formula & space group & theory & result \\
\hline
GeMgO$_{8}$Se$_{2}$ & P$\bar{3}$m1 & ML-r2SCAN & predicted volumetric deformation potential of the energy gap -2.3 eV \\
silver orthomolybdate & I$\bar{4}$2m & ML-r2SCAN & transverse sound velocity 1.3 km s⁻¹ \\